Machine-learning estimates, not calculations

HfO2 [Pca21], Cd on Hf's site next to interstitial Co by surrogate DFT-HSE06 (remark: shallow levels aren't counted) => donor level (+/0) above Ev 2.14 eV